Machine-learning estimates, not calculations

We ran ML-r2SCAN meta-GGA on vacancy-mediated Fe diffusion on the Ga sublattice in GaAs (gallium(III) arsenide) [#216] (zinc-blende, charge state -3) and found that its migration barrier is 1.98 eV.

We ran ML-predicted r2SCAN meta-GGA on Laᵢ migration in ordered Si₀.₅Ge₀.₅ [#216] (ordered zinc-blende, charge state +3) and found that its migration barrier is 1.56 eV.